# Estimates from a network trained on simulations for real and hypothetical materials (not first-principles results)

ML-BEEF-vdW, on RPBE's structures predicts that the (001) surface plane of Cr26Ni3Cu (P4mm, tetragonal) has an adsorption energy ΔE_ads of OH calculated with the BEEF-vdW functional of -0.29 eV. ML-BEEF-vdW, on RPBE's structures predicts that the (10-12) surface plane of Sc5Si3N (P63/mcm, hexagonal) has a H adsorption energy (BEEF-vdW) of -0.92 eV. ML-r²SCAN predicts that the (11-20) surface plane of YScBiTe (R3m, rhombohedral) has a COOH adsorption energy (r2SCAN) of -2.36 eV. an ML model of the study of adsorption in HSE06+D4 (starting from r²SCAN's structures) gives the (001) surface plane of Nb7Ru (I4/mmm, tetragonal) a HSE06-D4 E_ad of F of -2.24 eV. an ML model of the study of adsorption in HSE06 (starting from r²SCAN+rVV10's structures) gives the (102) surface of HgZn3Te4 (I-42m) an adsorption energy E_ads of CO calculated with the HSE06 hybrid functional of -0.27 eV. ML-RPBE predicts that the (120) surface of Sc5N4 (I4/m) has a H adsorption energy (RPBE) of -0.78 eV. ML-RPBE predicts that the (100) surface plane of Cu3Co4Al (I4/mmm, tetragonal) has a Cl adsorption energy (RPBE) of -1.11 eV. an ML model of the study of adsorption in HSE06 (starting from r²SCAN's structures) gives the (310) surface plane of FeTi4N4 (I4/m, tetragonal) a hybrid-DFT (HSE06) adsorption energy for *Cl of -1.89 eV. ML-RPBE gives the (111) surface plane of Pt3Al (Pm-3m, cubic) a H adsorption energy (RPBE) of -0.46 eV. an ML model of the study of adsorption in HSE06 (starting from r²SCAN's structures) gives the (0001) surface plane of InSe (indium monoselenide) (R-3m, rhombohedral) an adsorption energy E_ads of CO calculated with the HSE06 hybrid functional of 0.12 eV. ML-RPBE gives the (0001) surface of ZnCo2Rh (R-3m) a H adsorption energy (RPBE) of -0.27 eV. an ML model of the study of adsorption in HSE06 (starting from r²SCAN's structures) predicts that the (10-10) surface plane of MgZrPd (P-62m, hexagonal) has an adsorption energy E_ads of CO calculated with the HSE06 hybrid functional of -2.48 eV. ML-r²SCAN gives the (221) surface of Mg5Ni3 (Cmmm) a COOH adsorption energy (r2SCAN) of -2.08 eV. ML-r²SCAN gives the (100) surface plane of GaSbTe (C2/m, monoclinic) a r²SCAN adsorption energy of F of 0.39 eV. an ML model of the study of adsorption in HSE06+D4 (starting from r²SCAN's structures) predicts that the (101) surface plane of ScOGa (Pnma, orthorhombic) has a HSE06-D4 E_ad of H of -0.54 eV. an ML model of the study of adsorption in HSE06+D4 (starting from r²SCAN's structures) gives the (111) surface plane of Ta3V3C (Fd-3m, cubic) an adsorption energy E_ads of CO calculated using HSE06 with the D4 dispersion correction of -3.81 eV.